Estimated by a model fitted to DFT

| Compound | Method | Remark | Result |
|---|---|---|---|
| cubic YPtSb(110)/trigonal SiO2(01-11) interface | surrogate r²SCAN+rVV10 | - | work per unit area to separate the interface into two free surfaces 1.9 J m-2 |
| Fm-3m Ni(110) on Fd-3m Bi2Ru2O7(110) | surrogate r²SCAN+rVV10 | - | work per unit area to separate the interface into two free surfaces 2.4 J m-2 |
| Pm-3n Nb3Sn(100) on R-3m Bi2GeTe4(0001) | surrogate r²SCAN+rVV10 | this method failed a lab check: work of separation | work per unit area to separate the interface into two free surfaces 2.1 J m-2 |
| cubic TiIr3(110)/cubic Cu(111) interface | surrogate r²SCAN+rVV10 | - | work per unit area to separate the interface into two free surfaces 3.9 J m-2 |
| Fm-3m YH2(110) on Pm-3m NdHg(100) | surrogate r²SCAN+rVV10 | - | work per unit area to separate the interface into two free surfaces 1.9 J m-2 |
| Y(0001) on top of SnO2(100) (rutile type) | surrogate r²SCAN+rVV10 | this method failed a lab check: a work of adhesion's change between two substrates | reversible work per unit area to separate the interface into two free surfaces 5.9 J m-2 |
| cubic Ni3Ge(111)/trigonal MgBe2N2(0001) interface | surrogate r²SCAN+rVV10 | this method failed a lab check: work of separation | work per unit area to separate the interface into two free surfaces 1.3 J m-2 |
| Im-3m Mo(110) on P6/mmm TiB2(10-11) | surrogate r²SCAN+rVV10 | - | work per unit area to separate the interface into two free surfaces 4.7 J m-2 |